# Estimates from a network trained on simulations for possibly hypothetical materials

Calculations on amorphous Ge15Se54Te31 with ML-r2SCAN with HSE06's shift (remark: a learned potential made the glass; this method failed a lab check) yield an estimated Tauc optical gap of 1.08 eV. Calculations on Ge(111) contacted by ScIr2 with ML-r²SCAN yield an interface energy of 0.25 J m⁻². Calculations on InGaP2(110) contacted by YGa with ML-r²SCAN yield an interface energy of -0.74 J m⁻². Calculations on the In0.6875Al0.25Ga0.0625P–In0.3125Al0.1875Ga0.5As heterointerface, pseudomorphic on AlAs0.55Sb0.45(001) with ML-HSE06 with spin–orbit coupling (remark: this method failed a lab check) yield a conduction band offset of In0.3125Al0.1875Ga0.5As with respect to In0.6875Al0.25Ga0.0625P of -0.37 eV. With ML-r²SCAN, we obtain for Pr4AlGa (space group Pmc21) an incompressibility of 45.0 GPa. Calculations on Ag4HfTe4 (space group I-42m) with ML-r²SCAN yield a shear modulus of elasticity of 12.9 GPa. Calculations on Ag(110) [Fm-3m] on top of Na2Se(110) [Fm-3m] with ML-r2SCAN+rVV10 with HSE06 band edges (remark: this method failed a lab check) yield an n-SBH of 0.78 eV. Calculations on Pd4SnSi (space group Pmc21) with ML-r2SCAN+rVV10 yield a formation energy from the elements of -0.61 eV per atom. Calculations on Y7Ni3 (space group P63mc) with ML-r²SCAN yield a Drude plasma frequency of 1.52 eV. With ML-BEEF-vdW, on RPBE's structures, we obtain for the (100) surface of Ti2Ni4Ga3 (space group C2/m) an energy of adsorption Ead of hydrogen at the BEEF-vdW level of -0.59 eV. Calculations on IrCuRu2(210) surface (space group Fm-3m) with ML-r²SCAN yield an electron work function of 4.81 eV. With ML-r2SCAN on a learned potential's paths, we obtain for migration of the Zn vacancy in ZnLu2O4 (space group Cmcm) (ion charge: 2, path: the easiest) a diffusion energy barrier of 0.91 eV. Calculations on Ag2TiF6 (space group P42/mnm) with ML-r²SCAN yield a formation energy from the elements of -2.60 eV per atom. With ML-r²SCAN, we obtain for K2InNi2HfSe8(001) surface (space group C2/m) an OH adsorption energy (r2SCAN) of 0.86 eV. Calculations on amorphous B79K15Zr6 oxide with ML-r2SCAN with HSE06's shift (remark: a learned potential made the glass; this method failed a lab check) yield an estimated Tauc optical gap of 6.34 eV. Calculations on AgCrSe2 (space group I-42d) with ML-r²SCAN yield an average linear thermal expansivity at room temperature of 5.7 ppm/°C. With ML-HSE06 with spin–orbit coupling, we obtain for the Ga0.375In0.625As–Al0.125Ga0.875As0.8125Sb0.1875 heterointerface, pseudomorphic on InP(001) (remark: this method failed a lab check) a conduction band offset of Al0.125Ga0.875As0.8125Sb0.1875 with respect to In0.625Ga0.375As of 0.42 eV. Calculations on a-(Al2O3)0.471(CaO)0.529 with ML-r²SCAN (remark: a learned potential made the glass) yield a low-frequency dielectric constant of 9.8. With ML-r²SCAN, we obtain for an isolated Co impurity in La (space group P63/mmc) an impurity solution energy relative to its pure element of 0.82 eV. With ML-r²SCAN, we obtain for Na3Al2 (space group P4132) an incompressibility of 22.1 GPa. Calculations on baddeleyite-type ZrO2(001) covered by CuAu(101) with ML-r2SCAN+rVV10 with HSE06 band edges yield an n-SBH of 1.46 eV. Calculations on bilayer BaSnF4 with ML-r2SCAN+rVV10 (remark: this method failed a lab check) yield a work of adhesion of 0.322 J m⁻². With ML-r2SCAN+rVV10, we obtain for the (101) surface of La4Ag5Sb7 (space group I-42m) an E_surf of 0.96 J m⁻². Calculations on Cr2Ga2Ni5SnO13 (space group Pc) with ML-r2SCAN+U yield an effective mass of holes of 8.4 m_e.